Task: estimate the ML-r²SCAN+rVV10 with HSE06 band edges result for cubic thorium(IV) phosphide (100) covered by tetragonal CuAu(110) (remark: this method failed a lab check).
Answer: ΦBn -0.14 eV

Q: What does ML-r²SCAN+rVV10 give for single-layer molybdenum diselenide on a titanium(10-11) electrode?
A: The work per unit area to rigidly separate the interface is 2.52 J/m2.